Estimates for ideal, clean interfaces

Compound  Functional  Remark  Interfacial work of separation [J/m2]
hexagonal Zn(10-10) on a cubic RbCl(110) substrate  ML-r²SCAN+rVV10  this method failed a lab check: work of separation  0.32
C49 ZrSi2(001) on a body-centered cubic Ra(100) substrate  ML-r²SCAN+rVV10  -  1.09
I41/amd WB(112) on P42/mnm RuO2(110)  ML-r²SCAN+rVV10  -  2.78
trigonal Ni2In3(0001) on a hexagonal MoP(10-10) substrate  ML-r²SCAN+rVV10  -  1.78